About these data: all values are estimated by a machine-learned model of the named method and are neither calculated nor measured. Some random noise has been added.

Modelling the Na interstitial trapped by the dopant-decorated vacancy SeV in Ge with ML-HSE06, one finds that the interstitial detachment energy (cost of moving the added interstitial far from the cluster, all species neutral) is 1.6 eV.
Property: attachment energy (one extra neutral interstitial joining a neutral cluster, positive if bound); system: interstitial S held at a complex of one vacancy and four N on adjoining lattice sites in Si (Fd-3m); ML-HSE06 value: about 1.7 eV.
We consider Si (Fd-3m) containing an interstitial S atom attached to a complex of one vacancy and three Be on adjoining lattice sites, for which the ML-HSE06 trapping energy (energy released when the neutral cluster binds one more neutral interstitial) is 6.3 eV.
ML-HSE06 | one Cu atom in an interstitial position and a single H atom replacing Ge on neighbouring sites in SiGe, ordered as zinc blende (the real alloy is random) | binding energy (cost of moving the two defects far apart, all species neutral) | 2.8 eV
For the N interstitial with one Na atom in place of a host Ge atom as its nearest neighbour in germanium, the binding energy (drop in energy from two distant neutral defects to one neutral pair) expected from ML-HSE06 is 2.1 eV.
The ML-HSE06 result for the binding energy (drop in energy from two distant neutral defects to one neutral pair) of the first-neighbour pair formed by a single B atom replacing Si and one Na atom in place of a host Si atom in silicon is 1.2 eV.
Based on ML-HSE06, the pair binding energy (neutral charge states, negative if unbound) for the nearest-neighbour configuration of Ba occupying one Ge site and an interstitial C atom in SiGe, ordered as zinc blende (the real alloy is random) is estimated at 1.69 eV.
In the ML-HSE06 description of a pair of adjacent defects in SiGe, ordered as zinc blende (the real alloy is random) comprising one Cr atom in an interstitial position and H occupying one Ge site, the pairing energy (isolated neutral defects minus neutral pair, positive if bound) is 2.5 eV.
The neutral-state binding energy for the first-neighbour pair formed by one W atom in place of a host Ge atom and the Cr_i defect in SiGe, ordered as zinc blende (the real alloy is random), according to ML-HSE06, is about 2.20 eV.
With exchange and correlation described by ML-HSE06, the attachment energy (one extra neutral interstitial joining a neutral cluster, positive if bound) for germanium containing interstitial Ag attached to the vacancy-centred B2V cluster is 4.0 eV.
Going by ML-HSE06, the defect binding energy (pair and separate parts all uncharged, positive means bound) for the first-neighbour pair formed by substitutional Hf on the Si site and the Au-on-Si substitution in SiGe (F-43m) should be 0.4 eV.
Within ML-HSE06, the interstitial-to-cluster binding energy for the defect in Ge (Fd-3m) made by adding an extra Hf atom between lattice sites to a dopant-vacancy complex of composition P2V (remark: all defects neutral) comes to 3.4 eV.
The ML-HSE06 result for the neutral binding energy (referenced to the two isolated neutral defects, positive if pairing is favoured) of the nearest-neighbour configuration of S on a host lattice site and Cr at an interstitial site in Si is about 1.33 eV.
We consider the defect in germanium made by adding one Al atom in an interstitial position to the dopant-decorated vacancy Sn4V, for which the ML-HSE06 neutral-interstitial binding energy is about 3.31 eV.
The ML-HSE06 value of the interstitial binding energy (relative to the existing neutral cluster and a distant neutral interstitial, positive if bound) for one Cu atom in an interstitial position trapped by the dopant-decorated vacancy C4V in Si (Fd-3m) is 2.4 eV.
